ML-r2SCAN+rVV10 predicts that amorphous N79Bi21 oxide (remark: a learned potential made the glass) has a Young's modulus of 38.7 GPa. ML-r2SCAN+rVV10 gives melt-quenched amorphous Co18Si46C36 (at.%, density 2.302 g/cm³) (remark: a learned potential made the glass) a Young's modulus of 173 GPa. ML-r2SCAN+rVV10 gives amorphous Zr76Si18La6 oxide (remark: a learned potential made the glass) a Young's modulus of 121 GPa. ML-r2SCAN+rVV10 gives melt-quenched amorphous Ta2O5–BaO–SiO2 (42.9 mol% Ta2O5, 30 mol% BaO, 27.1 mol% SiO2) (remark: a learned potential made the glass) a Young's modulus of 70 GPa. ML-r2SCAN+rVV10 predicts that melt-quenched amorphous As6Sb35Se59 (at.%) (remark: a learned potential made the glass) has a Young's modulus of 18.8 GPa. ML-r2SCAN+rVV10 gives amorphous Ge22Sb27Se37Te14 (remark: a learned potential made the glass) a Young's modulus of 23.3 GPa. ML-r2SCAN+rVV10 predicts that amorphous Ge62Ti5S19Se14 (remark: a learned potential made the glass) has a Young's modulus of 55 GPa. ML-r2SCAN+rVV10 gives amorphous B64La27Al9 oxynitride with 48% N (remark: a learned potential made the glass) a Young's modulus of 79 GPa. ML-r2SCAN+rVV10 predicts that melt-quenched amorphous B13C87 (at.%, density 2.713 g/cm³) (remark: a learned potential made the glass) has a Young's modulus of 474 GPa. ML-r2SCAN+rVV10 gives melt-quenched amorphous Al2O3–Ta2O5–In2O3 (46 mol% Al2O3, 41 mol% Ta2O5, 13 mol% In2O3) (remark: a learned potential made the glass) a Young's modulus of 115 GPa. ML-r2SCAN+rVV10 gives melt-quenched amorphous H37N26Si37 (density 2.196 g/cm³) (remark: a learned potential made the glass) a Young's modulus of 87 GPa. ML-r2SCAN+rVV10 predicts that amorphous Ta92Al8 oxide (remark: a learned potential made the glass) has a Young's modulus of 91 GPa. ML-r2SCAN+rVV10 gives melt-quenched amorphous Sr6Ge42Si37S15 (at.%) (remark: a learned potential made the glass) a Young's modulus of 79 GPa. ML-r²SCAN gives a-Fe75Nb14Ag2P9 (at.%) (remark: a learned potential made the glass; the modulus is about 15% above a fully relaxed glass's) a Young's modulus of 140 GPa. ML-r2SCAN+rVV10 gives melt-quenched amorphous B22C8H48N22 (density 1.654 g/cm³) (remark: a learned potential made the glass) a Young's modulus of 75 GPa. ML-r2SCAN+rVV10 predicts that amorphous Ge53P10Si8S29 (remark: a learned potential made the glass) has a Young's modulus of 55 GPa. ML-r2SCAN+rVV10 gives melt-quenched amorphous Si84C9B7 (density 2.183 g/cm³) (remark: a learned potential made the glass) a Young's modulus of 115 GPa. ML-r2SCAN+rVV10 gives amorphous Co73Si27 oxide (remark: a learned potential made the glass) a Young's modulus of 84 GPa. ML-r2SCAN+rVV10 gives amorphous Ba43Hf34Nb23 oxide (remark: a learned potential made the glass) a Young's modulus of 62 GPa. ML-r2SCAN+rVV10 gives amorphous O44La38Y18 oxynitride with 20% N (remark: a learned potential made the glass) a Young's modulus of 85 GPa. ML-r2SCAN+rVV10 gives amorphous Ta57Al43 oxynitride with 54% N (remark: a learned potential made the glass) a Young's modulus of 156 GPa. ML-r2SCAN+rVV10 gives amorphous Sn71Mg21Ga8 oxide (remark: a learned potential made the glass) a Young's modulus of 130 GPa. ML-r2SCAN+rVV10 gives amorphous Hf58Al31Mg11 oxide (remark: a learned potential made the glass) a Young's modulus of 151 GPa. ML-r2SCAN+rVV10 gives amorphous Ca51Si49 oxynitride with 28% N (remark: a learned potential made the glass) a Young's modulus of 92 GPa. ML-r2SCAN+rVV10 gives melt-quenched amorphous HfO2–Ga2O3 (72.6 mol% HfO2, 27.4 mol% Ga2O3) (remark: a learned potential made the glass) a Young's modulus of 133 GPa. ML-r2SCAN+rVV10 predicts that amorphous Y46Si32B22 oxynitride with 60% N (remark: a learned potential made the glass) has a Young's modulus of 122 GPa. ML-r2SCAN+rVV10 gives melt-quenched amorphous Ti41Al17Te42 (at.%) (remark: a learned potential made the glass) a Young's modulus of 54 GPa. ML-r2SCAN+rVV10 predicts that melt-quenched amorphous ZnO–SrO (77 mol% ZnO, 23 mol% SrO) (remark: a learned potential made the glass) has a Young's modulus of 72 GPa. ML-r²SCAN gives a-Fe70Zr16Sr14 (at.%) (remark: a learned potential made the glass; the modulus is about 15% above a fully relaxed glass's) a Young's modulus of 68 GPa. ML-r2SCAN+rVV10 predicts that amorphous Hf21Te79 (remark: a learned potential made the glass) has a Young's modulus of 25.2 GPa. ML-r2SCAN+rVV10 gives melt-quenched amorphous MgO–HfO2–In2O3 (67.4 mol% MgO, 25.7 mol% HfO2, 7 mol% In2O3) (remark: a learned potential made the glass) a Young's modulus of 130 GPa. ML-r2SCAN+rVV10 gives melt-quenched amorphous ZnO–MgO–In2O3–SiO2 (62.3 mol% ZnO, 18.6 mol% MgO, 9.3 mol% In2O3, 9.8 mol% SiO2) (remark: a learned potential made the glass) a Young's modulus of 98 GPa.